Surrogate-model predictions

[ML-r2SCAN+rVV10] tetragonal SrHCl (001) deposited on tetragonal ZnP2 (001): interface separation energy = 0.2 J/m²
[ML-r2SCAN+rVV10] tetragonal Pt3Ge (101) deposited on trigonal HfS2 (0001) (remark: this method failed a lab check: work of separation): interface separation energy = 0.7 J/m²
[ML-r2SCAN+rVV10] trigonal Ti6O (0001) deposited on tetragonal CuGaSe2 (101) (remark: this method failed a lab check: work of separation): interface separation energy = 2.7 J/m²
[ML-r2SCAN+rVV10] cubic LaH2 (111) deposited on rhombohedral NdAlO3 (0001) (remark: this method failed a lab check: work of separation): interface separation energy = 1.2 J/m²
[ML-r2SCAN+rVV10] Pnma GeSe(100) on I4/mmm Tb2O2Te(101): interface separation energy = 0.7 J/m²
[ML-r2SCAN+rVV10] NaCl-type InTe (111) deposited on β-DyH2 (111): interface separation energy = 1.4 J/m²
[ML-r2SCAN+rVV10] cubic Ir (100) deposited on cubic Ag2O (110) (remark: this method failed a lab check: work of separation): interface separation energy = 3 J/m²
[ML-r2SCAN+rVV10] cubic CaO (100) deposited on hexagonal Al5C3N (0001): interface separation energy = 0.8 J/m²
[ML-r2SCAN+rVV10] I-4 Cu2ZnSnS4(100) on R-3m CdCN2(01-12): interface separation energy = 0.3 J/m²
[ML-r2SCAN+rVV10] hexagonal NbB2 (10-11) deposited on cubic K2O (111) (remark: this method failed a lab check: work of separation): interface separation energy = 0.6 J/m²
[ML-r2SCAN+rVV10] interface between La (001) and Mo-terminated SrMoO3 (001) (cubic perovskite type) (remark: this method has passed no lab check, and failed one on pairs that react): work of interfacial separation per unit area = 2.3 J/m²
[ML-r2SCAN+rVV10] CrB-type NiB (111) deposited on monoclinic ZnV2O6 (001) (remark: this method failed a lab check: work of separation): interface separation energy = 0.9 J/m²
[ML-r2SCAN+rVV10] cubic Laves phase LuIr2 (110) deposited on wurtzite-derived Zn2PN3 (100) (remark: this method failed a lab check: work of separation): interface separation energy = 2.4 J/m²
[ML-r2SCAN+rVV10] P-6m2 NbN(10-11) on Fddd TiGe2(111): interface separation energy = 3 J/m²
[ML-r2SCAN+rVV10] P63/mmc Zr2InN(0001) on Pm-3m PrB6(111): interface separation energy = 3.5 J/m²
[ML-r2SCAN+rVV10] tetragonal FeNi (001) deposited on sillenite-type Bi12GeO20 (100) (remark: this method failed a lab check: work of separation): interface separation energy = 1.8 J/m²
[ML-r2SCAN+rVV10] cubic TlBr (110) deposited on rhombohedral Sr2NBr (10-14): interface separation energy = 0.7 J/m²
[ML-r2SCAN+rVV10] interface between CuZn (110) and WO2 (111) (tugarinovite type) (remark: this method has passed no lab check, and failed one on pairs that react): work of interfacial separation per unit area = 1.5 J/m²
[ML-r2SCAN+rVV10] tetragonal PdHg (101) deposited on rhombohedral KErTe2 (10-14) (remark: this method failed a lab check: work of separation): interface separation energy = 0.9 J/m²
[ML-r2SCAN+rVV10] hexagonal VB2 (10-12) deposited on orthorhombic Cr3C2 (001): interface separation energy = 4.9 J/m²
[ML-r2SCAN+rVV10] interface between Ni (111) and N-terminated Ta2N (0001) (ε-Fe2N type) (remark: this method has passed no lab check, and failed one on pairs that react): work of interfacial separation per unit area = 3.1 J/m²
[ML-r2SCAN+rVV10] R-3 CrI3(0001) on R3m InSe(0001): interface separation energy = 0.2 J/m²
[ML-r2SCAN+rVV10] P42/mnm RuO2(110) on Pm-3m PaIr3(110): interface separation energy = 3.2 J/m²
[ML-r2SCAN+rVV10] orthorhombic FeAl3Si2 (110) deposited on delafossite PtCoO2 (0001): interface separation energy = 6 J/m²
[ML-r2SCAN+rVV10] interface between Cu (111) and GeO2 (0001) (quartz structure) (remark: this method failed a lab check: a work of adhesion's change between two substrates): work of interfacial separation per unit area = 0.4 J/m²
[ML-r2SCAN+rVV10] trigonal Ti2O (10-10) deposited on body-centered cubic Nb (110): interface separation energy = 4.4 J/m²
[ML-r2SCAN+rVV10] cubic LaAlO3 (110) deposited on cubic GaSb (110): interface separation energy = 0.5 J/m²
[ML-r2SCAN+rVV10] orthorhombic LaYO3 (110) deposited on rhombohedral B6P (0001): interface separation energy = 2.7 J/m²
[ML-r2SCAN+rVV10] interface between Au (111) and Ti2N (101) (anti-rutile type) (remark: this method has passed no lab check, and failed one on pairs that react): work of interfacial separation per unit area = 3 J/m²
[ML-r2SCAN+rVV10] cubic ZnTe (110) deposited on monoclinic SrBi2O4 (100): interface separation energy = 0.4 J/m²
[ML-r2SCAN+rVV10] tetragonal CrO2 (100) deposited on orthorhombic BaZnOS (110) (remark: this method failed a lab check: work of separation): interface separation energy = 1.5 J/m²
[ML-r2SCAN+rVV10] Fd-3m YIr2(111) on R3m MoS2(0001) (remark: this method failed a lab check: work of separation): interface separation energy = 1.9 J/m²